A fitted model's guesses for real and hypothetical materials:

ML-r2SCAN gives rhombohedral NaYS₂ [R-3m] a Δn of 0.259.
ML-HSE06 gives monoclinic NaSe₃ [P2₁/m] a Δn of 0.905.
ML-HSE06 gives tetragonal Al₂SeTe₂ [I4₁md] a Δn of 0.051.
ML-r2SCAN predicts that cubic Cs₂GeF₆ [Fm-3m] has a Δn of 0.000.
ML-HSE06 gives rhombohedral ZnIn₆Co₅Bi₃O₂₂ [R3] a Δn of 0.055.
ML-HSE06 gives tetragonal Al₂SbAs [I-42d] a Δn of 0.004.
ML-r2SCAN predicts that monoclinic Ca₂YTaO₆ [P2₁/c] has a Δn of 0.023.
ML-r2SCAN+U+rVV10 and HSE06 predicts that LiInUBr6 [C2/m] has a Δn of 0.090.